formula	space group	case	theory	remark	result
Sr₃La₄O₉ (221̄) surface	Cc	-	ML-DFT (r2SCAN)	-	γ_surf 0.93 J/m²
TiNbGe₄	I4/mcm	-	ML-DFT (r2SCAN)	-	ħω_p 4.00 eV
DyBi₂O₄I	P4/mmm	Zr_Dy defect	ML-hybrid DFT (HSE06)	further charges may be stable; 4f levels left out	transition level ε(0/1+) measured from the VBM 2.13 eV
ScO₁.₂₉N₀.₁₄/InGaAs₂ insulator-semiconductor interface	-	-	ML-r²SCAN with hybrid band edges	a learned potential made the glass; this method failed a lab check	ΔE_c (Sc₁O₁.₂₉N₀.₁₄ relative to InGaAs₂) 2.57 eV
C16H19ClFN	P-1	-	ML-r²SCAN+rVV10	-	predicted band gap 3.69 eV
MoSi2CN3	P21	-	ML-DFT (r2SCAN)	without LO-TO splitting	highest Γ-point phonon frequency 1123 cm-1
Fe₂MnB	Cmcm	-	ML-DFT (r2SCAN)	-	ħω_p 3.49 eV
cubic LaSn₃(100)/tetragonal AlGaAs₂(001) [zincblende (100)]	-	-	ML-r²SCAN+rVV10	this method failed a lab check	separation work 1.26 J/m²